ML-DFT-r2SCAN predicts that Sr32Ga21Ni3Au8 (R-3m) has an estimated energy gap of 0.0 eV.